Machine-learning estimates, not calculations

crystal & theory & remark & result \\
\hline
film of copper(100) on SrGeTeO$_{6}$(0001) & ML-estimated r2SCAN+rVV10 & this method failed a lab check: work of separation & work of separation (WoS) 0.44 J m⁻² \\
film of LiZn(100) on zinc orthostannate (001) [spinel (100)] & ML-estimated r2SCAN+rVV10 & this method failed a lab check: work of separation & work of separation (WoS) 2.01 J m⁻² \\
film of zirconium digermanide (001) on erbium(10$\bar{1}$0) & ML-estimated r2SCAN+rVV10 & - & work of separation (WoS) 2.75 J m⁻² \\
Pnma FeB(210) on Cmcm ZrSi(010) & ML-estimated r2SCAN+rVV10 & - & work of separation (WoS) 3 J m⁻² \\
film of LaZn(111) on dicalcium stannide (100) & ML-estimated r2SCAN+rVV10 & this method failed a lab check: work of separation & work of separation (WoS) 1.31 J m⁻² \\
lithium fluoride (110)–silver(111) interface & ML-estimated r2SCAN+rVV10 & this method failed a lab check: a work of adhesion's change between two substrates & interfacial cleavage energy 0.47 J m⁻² \\
I41/amd ZrSiO4(110) on I4/mcm SrS2(001) & ML-estimated r2SCAN+rVV10 & - & work of separation (WoS) 0.88 J m⁻² \\
P21/m Ir4Si5(001) on P63/mmc Ti(10-10) & ML-estimated r2SCAN+rVV10 & - & work of separation (WoS) 4.7 J m⁻² \\
I4/mcm Fe2B(001) on Fm-3m YP(100) & ML-estimated r2SCAN+rVV10 & - & work of separation (WoS) 2.34 J m⁻² \\
film of YAg(100) on barium stannate (100) & ML-estimated r2SCAN+rVV10 & this method failed a lab check: work of separation & work of separation (WoS) 3.77 J m⁻² \\
film of Zr$_{5}$Te$_{4}$(100) on hafnium nitride (100) & ML-estimated r2SCAN+rVV10 & - & work of separation (WoS) 0.77 J m⁻² \\
Fd-3m HfMo2(100) on I4/mmm CsAuCl3(001) & ML-estimated r2SCAN+rVV10 & this method failed a lab check: work of separation & work of separation (WoS) 1.22 J m⁻² \\
P63/mmc Cd(10-10) on P6/mmm AlB2(10-11) & ML-estimated r2SCAN+rVV10 & - & work of separation (WoS) 1.31 J m⁻² \\
Sc(0001) on Si-ended Ti3SiC2(0001) (312 MAX structure) & ML-estimated r2SCAN+rVV10 & this method has passed no lab check, and failed one on pairs that react & interfacial cleavage energy 4.15 J m⁻² \\
film of magnesium tungstate (010) on tin dioxide (100) & ML-estimated r2SCAN+rVV10 & - & work of separation (WoS) 0.63 J m⁻² \\
film of molybdenum(111) on niobium diselenide (0001) & ML-estimated r2SCAN+rVV10 & - & work of separation (WoS) 2.26 J m⁻² \\
film of tantalum phosphide (001) on Cu$_{15}$Si$_{4}$(100) & ML-estimated r2SCAN+rVV10 & - & work of separation (WoS) 4.14 J m⁻² \\
film of barium zincate (10$\bar{1}$0) on barium zinc oxysulfide (110) & ML-estimated r2SCAN+rVV10 & - & work of separation (WoS) 1.93 J m⁻² \\
film of Nb$_{3}$S$_{4}$(10$\bar{1}$0) on beryllium telluride (110) & ML-estimated r2SCAN+rVV10 & this method failed a lab check: work of separation & work of separation (WoS) 0.86 J m⁻² \\
film of magnesium tungstate (110) on barium magnesium fluoride (010) & ML-estimated r2SCAN+rVV10 & - & work of separation (WoS) 0.7 J m⁻² \\
R-3m KLaS2(0001) on P-421m BaSe3(001) & ML-estimated r2SCAN+rVV10 & - & work of separation (WoS) 0.28 J m⁻² \\
film of AuSn(10$\bar{1}$0) on lithium sulfide (111) & ML-estimated r2SCAN+rVV10 & this method failed a lab check: work of separation & work of separation (WoS) 0.42 J m⁻² \\
film of rhodium(110) on yttrium oxide (110) & ML-estimated r2SCAN+rVV10 & this method failed a lab check: work of separation & work of separation (WoS) 2.1 J m⁻² \\
film of BST50(110) [perovskite (100)] on neodymium metaborate (10$\bar{1}$) & ML-estimated r2SCAN+rVV10 & - & work of separation (WoS) 1.28 J m⁻² \\